Estimates from a network trained on simulations for real and hypothetical materials

ML-r2SCAN+rVV10 run on Hf2As(100) slab (Pnnm, orthorhombic) finished: work function = 4.30 eV
ML-r2SCAN+rVV10 with HSE06 band edges run on P63mc ZnO(10-10) on Cmcm Al2TiO5(010) finished: ΔEv (ZnO relative to Al2TiO5) = 1.00 eV
ML-DFT-r2SCAN run on Hf3Ge2 on a 6H-SiC(000-1) substrate finished: specific interface energy γi = 1.78 J/m2
ML-DFT-HSE06 run on CdTiO3 (P21/m) finished: E_form = -2.36 eV atom⁻¹